Surrogate-model predictions (not first-principles results)

| Compound | Symmetry | System | Functional | Adsorption energy of H by r2SCAN [eV] |
|---|---|---|---|---|
| AlRu3 | P-6m2 | (0001) surface | ML-r2SCAN | -0.68 |